Surrogate-model predictions

We ran surrogate r2SCAN+rVV10 on a TaB2 (10-12) [P6/mmm]/Co (10-10) [P63/mmc] junction and found that its separation work is 3.75 J/m2.

When a Hf3Ge2 (110) [P4/mbm]/Ti3Se4 (10-10) [P63/m] junction is calculated with surrogate r2SCAN+rVV10, the separation work is 2.64 J/m2.

When a PtSi (100) [Pnma]/CoPt (100) [P4/mmm] junction is calculated with surrogate r2SCAN+rVV10, the separation work is 3.76 J/m2.

We ran surrogate r2SCAN+rVV10 on a ZnS (110) [F-43m]/CuGaS2 (103) [I-42d] junction and found that its separation work is 0.45 J/m2.

We ran surrogate r2SCAN+rVV10 on MoB2 (10−14) (rhombohedral MoB2 structure) covered by Pb (111) (remark: this method has passed no lab check, and failed one on pairs that react) and found that its ideal work of separation (W_sep) is 1.74 J/m2.

When a MgSc2S4 (100) [Fd-3m]/Tm2O2S (01-11) [P-3m1] junction is calculated with surrogate r2SCAN+rVV10, the separation work is 0.72 J/m2.

When a Ti (0001) [P63/mmc]/SrS2 (001) [I4/mcm] junction is calculated with surrogate r2SCAN+rVV10 (remark: this method failed a lab check: work of separation), the separation work is 3.46 J/m2.

When R-3 CaSnF6(01-12) on Pnma SrCaSn(001) is calculated with surrogate r2SCAN+rVV10, the separation work is 1.78 J/m2.

We ran surrogate r2SCAN+rVV10 on Fm-3m Co(111) on Fm-3m TbAs(100) and found that its separation work is 2.4 J/m2.

When a TlF3 (101) [Pnma]/BaNiF6 (10-10) [R-3m] junction is calculated with surrogate r2SCAN+rVV10, the separation work is 0.3 J/m2.

When Pm-3m TiTc(110) on P63/mmc Nb2AlC(0001) is calculated with surrogate r2SCAN+rVV10, the separation work is 5.38 J/m2.

When P4/mmm K2PdCl4(111) on P4/mbm RbAlF4(100) is calculated with surrogate r2SCAN+rVV10, the separation work is 0.36 J/m2.